Approximate values from a learned model for known or invented materials:

| formula | symmetry | case | functional | result |
|---|---|---|---|---|
| CdCuPdO4 | Imma | - | ML-r2SCAN+U | bulk modulus of elasticity 150 GPa |
| Mg2Pd5Al | Pbam | - | ML-r²SCAN | reflectance (λ = 550 nm) 64 % |
| BaYbTi4N7 | P6_3mc | at 300 K | ML-r²SCAN | median group velocity of heat-carrying phonons 3.3 km/s |
| terbium gallium garnet (Tb3Ga5O12) | - | - | ML-r²SCAN | elastic stiffness constant C12 117 GPa |